Neural-network predictions for known or invented materials:

Calculations on amorphous Ca67Mg24Si9 oxide with ML-r2SCAN+rVV10 (remark: a learned potential made the glass) yield an E$_{form}$ of -3.06 eV atom⁻¹. Calculations on the Ga$_{0.875}$In$_{0.125}$As/Cd$_{0.6875}$Zn$_{0.3125}$S interface (substrate: GaAs(001)) with ML-HSE06+SOC (remark: this method failed a lab check) yield a conduction band discontinuity ΔE$_{c}$ (positive if higher in the second layer) of -0.22 eV. Calculations on orthorhombic Cs$_{2}$CaBr$_{3}$Cl in Immm with ML-r2SCAN+rVV10 yield a ΔE$_{f}$ of -2.31 eV atom⁻¹. With ML-r²SCAN, we obtain for a (110)-oriented surface of monoclinic Mn$_{4}$P$_{3}$ in C2/m a work function Φ of 4.66 eV. Calculations on the (100) surface of Y4PdTe in Pnma with ML-r²SCAN yield a work function Φ of 3.05 eV. With ML-r²SCAN, we obtain for trigonal Zr$_{3}$C$_{2}$P$_{2}$ in P-3m1 a predicted bandgap of 0.00 eV. Calculations on a (110)-oriented surface of cubic Ca$_{6}$Sb$_{2}$ON in Fm-3m with ML-r²SCAN yield a specific surface energy of 0.72 J m⁻². Calculations on melt-quenched amorphous titanium aluminum germanium oxide (Al/(Ti+Al+Ge) = 0.32, Ge/(Ti+Al+Ge) = 0.2) with ML-r2SCAN+rVV10 (remark: a learned potential made the glass) yield a tensile modulus of 117 GPa.